Estimates from a network trained on simulations for materials that may not exist

When a neutral S monovacancy in potassium scandium uranium sulfide (K₃Sc₂US₆) [C2/m] (under sulfur-rich conditions) is calculated with ML-DFT-r2SCAN, the formation energy E_f is 4.88 eV.

When a neutral S monovacancy in Ge1 S7 Sc4 [P-3m1] (under sulfur-rich conditions) is calculated with ML-r2SCAN+rVV10, the formation energy E_f is 3.46 eV.

We ran ML-DFT-r2SCAN on a neutral Fe monovacancy in intermetallic ThFe₁₂ [I4/mmm] (under iron-rich conditions) and found that its formation energy E_f is 1.68 eV.

We ran ML-DFT-r2SCAN on a neutral N vacancy in Li2Y2CoB2Ru2N3 [P-6m2] (N-rich) and found that its formation energy E_f is 3.07 eV.